| Compound | Space group | Method | Remark | Predicted energy band gap [eV] |
|---|---|---|---|---|
| Au3 Co3 Hg3 La8 Ru1 Tl3 | #8 | ML-DFT-HSE06 | - | 0.0 |
| Au2 Ga2 S3 Se1 | #5 | ML-DFT-HSE06 | - | 2.4 |
| sodium scandium sulfide NaScS2 | #166 | ML-DFT-HSE06 | - | 2.7 |
| Ni4TiGeO8 | P-43m | ML-DFT-HSE06 | - | 4.1 |
| Ge1 S6 Si1 Sn1 | #43 | ML-DFT-HSE06 | - | 3.2 |
| Rb12ScIr3F28 | Immm | ML-DFT-HSE06 | - | 1.6 |
| samarium copper phosphide SmCuP | #194 | ML-DFT-HSE06 | 4f levels left out | 0.0 |
| NaPHSe3 | C2/m | ML-DFT-HSE06 | - | 2.0 |
| gadolinium palladium oxide Gd2Pd2O7 | #9 | ML-DFT-HSE06 | - | 2.1 |
| B6 Cr2 F24 Mn3 Ta1 | #1 | ML-DFT-HSE06 | - | 2.8 |
| Ga1 H10 N1 O2 | #15 | ML-DFT-HSE06 | - | 6.6 |
| Ba1 O4 Sb2 | #70 | ML-DFT-HSE06 | - | 3.3 |